Surrogate-model predictions

Calculations on Fm-3m NaCl(110) on R-3c AlF3(10-14) with ML-predicted r2SCAN+rVV10 yield an ideal work of separation of 0.72 J/m^2. With ML-predicted r2SCAN+rVV10, we obtain for Fd-3m HfMo2(111) on P63/mmc Ho(0001) an ideal work of separation of 3.78 J/m^2. With ML-predicted r2SCAN+rVV10, we obtain for a tetragonal WSi2(101)/tetragonal Zr2Si(211) stack an ideal work of separation of 3.68 J/m^2. With ML-predicted r2SCAN+rVV10, we obtain for a monoclinic Ta2Se3(10-1)/orthorhombic CrB(111) stack an ideal work of separation of 1.03 J/m^2. Calculations on Cu3Au(111) on CoSi2(110) (fluorite structure) with ML-predicted r2SCAN+rVV10 (remark: this method has passed no lab check, and failed one on pairs that react) yield an ideal work of separation of 2.94 J/m^2. Calculations on a hexagonal Ru(10-10)/orthorhombic Pt2Ge3(100) stack with ML-predicted r2SCAN+rVV10 yield an ideal work of separation of 3.93 J/m^2. With ML-predicted r2SCAN+rVV10, we obtain for a cubic PdCu3(110)/cubic TbMg(100) stack an ideal work of separation of 3.37 J/m^2. Calculations on an orthorhombic MgGeN2(010)/orthorhombic Ge2ON2(110) stack with ML-predicted r2SCAN+rVV10 yield an ideal work of separation of 3.56 J/m^2. With ML-predicted r2SCAN+rVV10, we obtain for Mo-terminated CuAl2-structured Mo2B(001) with a Pd(001) overlayer (remark: this method has passed no lab check, and failed one on pairs that react) an ideal work of separation of 5.33 J/m^2. With ML-predicted r2SCAN+rVV10, we obtain for a cubic TbAs(100)/tetragonal Pd4Se(110) stack an ideal work of separation of 2.4 J/m^2. Calculations on ruthenium diboride-structured OsB2(110) with a Mg(0001) overlayer with ML-predicted r2SCAN+rVV10 (remark: this method has passed no lab check, and failed one on pairs that react) yield an ideal work of separation of 2.48 J/m^2. Calculations on a cubic V3Sb(100)/orthorhombic LaBO3(101) stack with ML-predicted r2SCAN+rVV10 (remark: this method failed a lab check: work of separation) yield an ideal work of separation of 1.51 J/m^2. Calculations on Fm-3m Ir(110) on Pnnm CrB4(101) with ML-predicted r2SCAN+rVV10 yield an ideal work of separation of 4.57 J/m^2. Calculations on a cubic TbZn(110)/cubic Au(110) stack with ML-predicted r2SCAN+rVV10 yield an ideal work of separation of 3.09 J/m^2. With ML-predicted r2SCAN+rVV10, we obtain for a tetragonal CuAl2(110)/cubic Na2Se(111) stack (remark: this method failed a lab check: work of separation) an ideal work of separation of 0.92 J/m^2. With ML-predicted r2SCAN+rVV10, we obtain for R-3 ZnPdF6(0001) on P63mc BeO(11-20) an ideal work of separation of 0.62 J/m^2. With ML-predicted r2SCAN+rVV10, we obtain for Fm-3m Ag(111) on P-421m AgYTe2(001) (remark: this method failed a lab check: work of separation) an ideal work of separation of 0.85 J/m^2. With ML-predicted r2SCAN+rVV10, we obtain for a rhombohedral Ba2PCl(10-14)/cubic CdTe(100) stack an ideal work of separation of 0.86 J/m^2. Calculations on Fd-3m LaNi2(110) on Pm-3m K3OI(110) with ML-predicted r2SCAN+rVV10 (remark: this method failed a lab check: work of separation) yield an ideal work of separation of 1.06 J/m^2. With ML-predicted r2SCAN+rVV10, we obtain for Pnma Sn2S3(001) on I4122 CdAs2(110) an ideal work of separation of 0.58 J/m^2. With ML-predicted r2SCAN+rVV10, we obtain for Pm-3m SrMg(110) on Fm-3m Li2Te(110) (remark: this method failed a lab check: work of separation) an ideal work of separation of 0.61 J/m^2. Calculations on an orthorhombic PtGe2(110)/cubic V(100) stack with ML-predicted r2SCAN+rVV10 yield an ideal work of separation of 3.58 J/m^2. Calculations on a hexagonal Y5Ge3(0001)/hexagonal Ti(0001) stack with ML-predicted r2SCAN+rVV10 yield an ideal work of separation of 2.87 J/m^2. With ML-predicted r2SCAN+rVV10, we obtain for a cubic ThRh3(100)/tetragonal ZnIn2Te4(100) stack (remark: this method failed a lab check: work of separation) an ideal work of separation of 2.61 J/m^2.